| compound | method | remark | result |
|---|---|---|---|
| AlAs1−xPx (x = 0.8125)/InxAl1−xP (x = 0.0625), strained to GaP (001) | ML-HSE06+SOC | this method failed a lab check | barrier height for electrons going from AlAs0.1875P0.8125 to In0.0625Al0.9375P 0.0 eV |
| GaP/InxAl1−xP (x = 0.25), strained to Si0.25Ge0.75 (110) | ML-HSE06+SOC | this method failed a lab check | barrier height for electrons going from GaP to In0.25Al0.75P -0.2 eV |
| Mg0.1875Cd0.0625Zn0.75O/In0.0625Al0.25Ga0.6875N, strained to Cd0.125Zn0.875O (0001) | ML-HSE06+SOC | this method failed a lab check | barrier height for electrons going from Mg0.1875Cd0.0625Zn0.75O to In0.0625Al0.25Ga0.6875N 0.3 eV |
| Ge/In0.4375Al0.5Ga0.0625P, strained to In0.25Ga0.75As (110) | ML-HSE06+SOC | this method failed a lab check | barrier height for electrons going from Ge to In0.4375Al0.5Ga0.0625P 0.4 eV |